Surrogate-model predictions

β-SiC, complex of S replacing C and F in an interstitial position
functional: surrogate HSE06
binding energy (positive if they attract) (between neutral defects): 3.34 eV